Estimated by a model fitted to DFT

With ML-estimated r2SCAN+rVV10, we obtain for Mg(0001) on TiO2(110) (brookite structure) (remark: this method failed a lab check: a work of adhesion's change between two substrates) a separation work of 1.45 J/m². With ML-estimated r2SCAN+rVV10, we obtain for Pt(111) on top of rhombohedral InSe(0001) (remark: this method failed a lab check: work of separation) an ideal work of separation (W_sep) of 0.86 J/m². Calculations on NbB(010) on top of HfB12(100) with ML-estimated r2SCAN+rVV10 yield an ideal work of separation (W_sep) of 4.96 J/m². With ML-estimated r2SCAN+rVV10, we obtain for TaN(11-20) [P-62m] on top of VN(100) an ideal work of separation (W_sep) of 2.91 J/m².